Predictions of a model fitted to DFT for possibly hypothetical materials

## Zn2TeSe (P3m1)
ML-r²SCAN+rVV10 shifted to the HSE06 gap results
ordinary refractive index at 589 nm: 2.78

## SrAl2Bi3AsO10 (P4_2nm, tetragonal)
ML-r²SCAN+rVV10 shifted to the HSE06 gap results
ordinary refractive index at 589 nm: 2.33

## KCuC2 (P4_2/mmc, tetragonal)
ML-r²SCAN shifted to the HSE06 gap results
ordinary refractive index at 589 nm: 1.96

## CrAs2Xe4F20 (I-4, tetragonal)
ML-r²SCAN+rVV10 shifted to the HSE06 gap results
ordinary refractive index at 589 nm: 1.57

## AlCrMoO6 (P4_2nm, tetragonal)
ML-r²SCAN+U shifted to the HSE06 gap results
ordinary refractive index at 589 nm: 2.63

## Cs2CaSBi2 (P-4m2, tetragonal)
ML-r²SCAN+rVV10 shifted to the HSE06 gap results
ordinary refractive index at 589 nm: 3.11

## ordered Rb1.5Na0.5SeO3 (P-3m1, trigonal)
ML-r²SCAN shifted to the HSE06 gap results
ordinary refractive index at 589 nm: 1.71

## BaGeTe2 (P4/mmm, tetragonal)
ML-r²SCAN+rVV10 shifted to the HSE06 gap results
ordinary refractive index at 589 nm: 4.57

## YBiOSe2 (P4/nmm, tetragonal)
ML-r²SCAN shifted to the HSE06 gap with spin–orbit coupling results
ordinary refractive index at 589 nm: 2.97

## CsHF2 (I4/mcm, tetragonal)
ML-r²SCAN shifted to the HSE06 gap results
ordinary refractive index at 589 nm: 1.44

## ordered Cs1.125Na0.375Li0.5Se (R-3c, rhombohedral)
ML-r²SCAN+rVV10 shifted to the HSE06 gap results
ordinary refractive index at 589 nm: 2.08

## Sc6UO12 (R-3, rhombohedral)
ML-r²SCAN shifted to the HSE06 gap results
ordinary refractive index at 589 nm: 2.09

## Cr2TeO6 (P-31m)
ML-r²SCAN+U shifted to the HSE06 gap results
ordinary refractive index at 589 nm: 2.24

## CsAuF6 (R-3, rhombohedral)
ML-r²SCAN shifted to the HSE06 gap results
ordinary refractive index at 589 nm: 1.68

## CoTiTeO6 (P4_2nm, tetragonal)
ML-r²SCAN+U shifted to the HSE06 gap results
ordinary refractive index at 589 nm: 2.25

## Ba2HfSe4 (I4/mmm, tetragonal)
ML-r²SCAN+rVV10 shifted to the HSE06 gap results
ordinary refractive index at 589 nm: 3.03

## Na2BiPuO6 (R3, rhombohedral)
ML-r²SCAN shifted to the HSE06 gap results
ordinary refractive index at 589 nm: 3.07

## Sr2ZrSe4 (I4/mmm, tetragonal)
ML-r²SCAN+rVV10 shifted to the HSE06 gap results
ordinary refractive index at 589 nm: 3.22

## K2CeBr2Cl4 (I4/mmm)
ML-r²SCAN+rVV10 shifted to the HSE06 gap results
ordinary refractive index at 589 nm: 1.86

## Cs3Zn2NiF9 (R-3m, rhombohedral)
ML-r²SCAN+U shifted to the HSE06 gap results
ordinary refractive index at 589 nm: 1.56

## Sr3MgU2O9 (P-3m1, trigonal)
ML-r²SCAN+U shifted to the HSE06 gap results
ordinary refractive index at 589 nm: 1.99

## Na7SrBi2B15O30 (R32, rhombohedral)
ML-r²SCAN shifted to the HSE06 gap results
ordinary refractive index at 589 nm: 1.64

## LaZn3Sb3 (P6_3/mmc, hexagonal)
ML-r²SCAN+rVV10 shifted to the HSE06 gap results
ordinary refractive index at 589 nm: 4.92

## Tl3OI (P6_3/mmc, hexagonal)
ML-r²SCAN+rVV10 shifted to the HSE06 gap results
ordinary refractive index at 589 nm: 3.30

## NiAlO3 (R3, rhombohedral)
ML-r²SCAN+U shifted to the HSE06 gap results
ordinary refractive index at 589 nm: 3.38

## K2UPbO6 (P4_2/m, tetragonal)
ML-r²SCAN shifted to the HSE06 gap results
ordinary refractive index at 589 nm: 2.16

## RbTiIO6 (P312, trigonal)
ML-r²SCAN shifted to the HSE06 gap results
ordinary refractive index at 589 nm: 1.91

## LaCdAsO (P4/nmm, tetragonal)
ML-r²SCAN shifted to the HSE06 gap results
ordinary refractive index at 589 nm: 3.62

## SrTiO3 (R-3, rhombohedral)
ML-r²SCAN shifted to the HSE06 gap results
ordinary refractive index at 589 nm: 2.10

## Fr3H2I (P-3m1, trigonal)
ML-r²SCAN+rVV10 shifted to the HSE06 gap results
ordinary refractive index at 589 nm: 1.83

## BaVTaO6 (P-31c)
ML-r²SCAN shifted to the HSE06 gap results
ordinary refractive index at 589 nm: 2.29

## BaNi3V2O8(OH)2 (R-3m, rhombohedral)
ML-r²SCAN+U shifted to the HSE06 gap results
ordinary refractive index at 589 nm: 2.06